Values estimated by a neural network for materials that may not exist

We ran ML-r2SCAN+rVV10 with HSE06 band edges on Sn at the Sb position (SnSb) in monoclinic Ba₂GeSb₂ in #14 (in the growth that favours it most) (remark: further charges may be stable) and found that its defect formation enthalpy with the Fermi energy at midgap is 0.68 eV.

We ran ML-r2SCAN on a learned potential's paths on Be vacancy hopping in orthorhombic BeZrO₃ in #62 (ion charge: 2, path: the easiest) and found that its migration barrier Em is 1.93 eV.

We ran ML-r²SCAN on a-SiO₂–BaO–TiO₂ (79 mol% SiO₂, 16 mol% BaO, 5 mol% TiO₂) (remark: a learned potential made the glass) and found that its static dielectric constant is 6.14.

We ran ML-r2SCAN+rVV10 on a-SnO₂–In₂O₃–Ga₂O₃–ZnO (79.3 mol% SnO₂, 6.1 mol% In₂O₃, 5.6 mol% Ga₂O₃, 8.9 mol% ZnO) (remark: a learned potential made the glass) and found that its E is 125 GPa.

We ran ML-r2SCAN+rVV10 on triclinic CaPdCl₄ in #2 and found that its predicted electronic band gap is 1.48 eV.

We ran ML-RPBE on triclinic Ti₂₉N₃₁ (201̄) in #2 and found that its *CO adsorption energy ΔE from RPBE is -0.55 eV.

When rhombohedral NaCaBiWO₆ in #146 is calculated with ML-r²SCAN, the me* is 1.89 m_e.

When hexagonal Ni₂Li₂Zn₃Bi in #194 is calculated with ML-HSE06, the predicted electronic band gap is 0.00 eV.